Machine-learning estimates, not calculations

4H-SiC (P63mc), 1NN complex of substitutional Au on the Si site with an interstitial F atom
functional: ML-predicted HSE06
binding energy (positive if they attract) (Au_Si(0) + F_i(+1) → Au_Si–F_i(+1)): 0.94 eV